# Estimates from a network trained on simulations for possibly hypothetical materials

When monoclinic Fe3Te (10-1) (P2) is calculated with ML-RPBE, the adsorption energy of H by RPBE is -0.22 eV.

We ran ML-RPBE on monoclinic Mg8AgZn2 (001) (C2/m) and found that its adsorption energy of CO by RPBE is -0.27 eV.

When the (210) surface of Os2N (Pnma) is calculated with ML-RPBE, the adsorption energy of N by RPBE is -0.70 eV.

When orthorhombic LiCuZnSiS4 (100) (Pna21) is calculated with an ML model of the study of adsorption in HSE06+D4 (starting from r2SCAN's structures), the adsorption energy of CO by HSE06+D4 is -0.60 eV.